Fe10Si in C2/m by ML-r2SCAN => predicted band gap 0.00 eV
Hg2K5Te5 in C2/m, No. 12 by ML-r²SCAN+rVV10 => predicted band gap 0.00 eV
ZrTiCr4 in Ima2 by ML-r2SCAN => predicted band gap 0.00 eV
Cu3Ni9ScTa5Zr3 in Pm, No. 6 by ML-r2SCAN => predicted band gap 0.00 eV